Machine-learning estimates, not calculations

Formula  Functional  Separation work [J m-2]
cubic Li2AgSb(100) on top of cubic BaSe(100)  ML-estimated r2SCAN+rVV10  0.82